ML estimates for materials that may not exist

With ML-r2SCAN+rVV10, we obtain for AlNOF4 in C2/c a shear modulus of 32.7 GPa.
Calculations on the MAX-phase Ti2GaN(0001)/rhombohedral molybdenum disulfide (0001) contact with ML-r2SCAN+rVV10 with HSE06 band edges (remark: this method failed a lab check) yield an electron barrier of 0.61 eV.